Estimated by a model fitted to DFT

Compound	Theory	Remark	W_sep [J/m2]
HfIr3(100) [Pm-3m] deposited on SnO2(100) [P42/mnm]	ML-predicted r2SCAN+rVV10	this method failed a lab check: work of separation	3.24
TiN(100) [Fm-3m] deposited on LiZn(111) [Fd-3m]	ML-predicted r2SCAN+rVV10	-	1.25